ML-DFT (r2SCAN) gives AgPd5P2 (space group Immm) an rms band velocity at the Fermi level of 4.92 ×10⁵ m/s.
ML-r²SCAN+U shifted to the HSE06 gap predicts that CrCaF4 (space group C2/c) has a maximum theoretical PV efficiency for a 0.5-micrometer-thick absorber (direct absorption only) of 0.1 %.